Estimates, from a fitted model

# room-temperature ML-estimated fundamental band gap for Zr2SeN2
value = '2.35 eV'

# room-temperature ML-estimated fundamental band gap for Na2Al2SiS6
value = '4.29 eV'

# room-temperature ML-estimated fundamental band gap for TeCl2
value = '2.34 eV'

# room-temperature ML-estimated fundamental band gap for NaTm0.6Yb0.4Cl4O12
value = '4.40 eV'